amorphous Si85La12Ba3 oxynitride with 61% N
functional: ML-r²SCAN
remark: a learned potential made the glass
static dielectric constant: 9.8

SiO2 (P3221), N on O's site
functional: ML-r²SCAN
remark: further charges may be stable
(0/−1) acceptor level above the valence band: 3.68 eV

triclinic Y<sub>6</sub>IrH<sub>10</sub> (P-1), (001) facet
functional: ML-r2SCAN+rVV10
specific surface energy: 1.08 J/m^2

cubic Mg<sub>3</sub>NF<sub>3</sub>(100) with a tetragonal V<sub>5</sub>Si<sub>3</sub>(100) overlayer
functional: ML-r2SCAN+rVV10 with HSE06 band edges
remark: this method failed a lab check
Schottky barrier height for electrons: 1.91 eV

CrThSe3 (Pnma)
functional: ML-r2SCAN and HSE06
ε<sub>∞</sub>: 9.1

Sr3Pd2O6 (R-3c), (11-20) surface, from the bulk band edges
functional: ML-r2SCAN+U
E<sub>vac</sub> − E<sub>VBM</sub>: 3.49 eV

cubic FeRuPtGa (F-43m), (210) facet
functional: ML-r²SCAN
specific surface energy: 2.04 J/m^2

Ba2LuAg3GeSe3S4 (Cmcm), at 300 K
functional: ML-r²SCAN
isotope-pure lattice thermal conductivity (LTC): 0.72 W/m·K

non-crystalline Co<sub>76</sub>W<sub>9</sub>B<sub>15</sub>
functional: ML-r²SCAN
remark: a learned potential made the glass; the modulus is about 15% above a fully relaxed glass's
elastic modulus (E): 181 GPa

a-Hf<sub>2</sub>Sc<sub>2</sub>O<sub>7</sub> on a 4H-SiC substrate
functional: ML-r2SCAN with hybrid band edges
remark: a learned potential made the glass; this method failed a lab check
conduction-band offset (insulator minus the semiconductor): 0.73 eV

monoclinic CuZnMnO<sub>4</sub> (P2<sub>1</sub>)
functional: ML-r2SCAN+U
formation energy from the elements: -1.49 eV per atom

LaAl0.5Sc0.5O3/CaZr0.75Sn0.25O3 on LaGaO3(001)
functional: an ML model of a dielectric-dependent hybrid + SOC
remark: this method failed a lab check
conduction-band offset (second layer minus the first layer): -0.36 eV

rhombohedral Cs<sub>3</sub>NaSrCr<sub>3</sub>F<sub>12</sub> (R-3)
functional: ML-r2SCAN+rVV10
predicted electronic band gap: 1.48 eV

amorphous Bi57La35Sn8 oxide
functional: ML-r²SCAN
remark: a learned potential made the glass
static dielectric constant: 22.2

Ba3Sr3Sn6Ir2Pt2Rh2 (P-6)
functional: ML-r²SCAN
intraband plasma frequency: 2.74 eV

tetragonal Ce<sub>3</sub>AsN<sub>3</sub> (P4<sub>2</sub>/mnm), neutral missing nitrogen atom, under nitrogen-rich conditions
functional: ML-r²SCAN
ΔE<sub>f</sub>: 1.76 eV